Estimated by a model fitted to DFT

formula & system & functional & pairing energy (H_i′ + Li_i^• → (H_i–Li_i)^×, positive means attraction) [eV] \\
\hline
monoclinic hafnium oxide & Li–H defect pair (Li_i–H_i) & ML-hybrid DFT (HSE06) & 0.6 \\